# Approximate values from a learned model for real and hypothetical materials (not first-principles results)

Formula	Symmetry	Theory	Energy of formation [eV/atom]
NdCo2P2	Pnma	ML-r2SCAN meta-GGA	-0.96
orthorhombic HgBaGeTe4	Ama2	ML-r2SCAN+rVV10	-0.69
PdGeSb	P21/c	ML-r2SCAN meta-GGA	-0.28
tetragonal CuIr3Sr2As4	P-4m2	ML-r2SCAN meta-GGA	-0.63
ReOsSi2P	Pbcn	ML-r2SCAN meta-GGA	-0.40
triclinic Ta8Ti7ScC16	P-1	ML-r2SCAN meta-GGA	-0.85
orthorhombic BeHgS2	Pna21	ML-r2SCAN meta-GGA	-0.70
monoclinic Re2WCa2O12	C2/c	ML-r2SCAN meta-GGA	-2.40
orthorhombic SnGa4RbI9	Ama2	ML-r2SCAN+rVV10	-0.66
tetragonal GaTlLi2O4	I-42m	ML-r2SCANh	-1.72
tetragonal CaO2	I4/mcm	ML-r2SCAN meta-GGA	-2.11
Sr8PdIn2	C2/m	ML-r2SCAN meta-GGA	-0.32
cubic MgSrSe2	Fd-3m	ML-r2SCAN+rVV10	-1.85
LiLu2KMg8S12	Pm	ML-r2SCAN meta-GGA	-1.81
Rb3As4OCl6F7	P1	ML-HSE06 hybrid DFT	-1.84
tetragonal Sc4PbS3	I4/mmm	ML-r2SCAN+rVV10	-1.69